At the ML-r2SCAN+U level, Sr15PuCo7Tc7O45 (P-1) (at 300 K) shows a median phonon mean free path for heat conduction of 17.1 nm.

According to ML-r²SCAN, Li₅NCl₂ (P1̄, triclinic) (at a temperature of 300 K) has a median phonon mean free path for heat conduction of 8.8 nm.